These calculated values have been blurred a little, so none is exact

monoclinic HfO2 (P21/c), N on O's site next to Sc on Hf's site | approximate HSE06 | association energy for N(O)^{-} + Sc(Hf)^{-} ⇌ (N(O)-Sc(Hf))^{2-} (positive if bound): -0.51 eV
ordered Hf0.5Zr0.5O2 (Pc), defect pair of an Al substitutional on Hf and a N substitutional on O, alloy with ordered site occupancy | approximate HSE06 | association energy for Al(Hf)^{-} + N(O)^{4+} ⇌ (Al(Hf)-N(O))^{3+} (positive if bound): 3.37 eV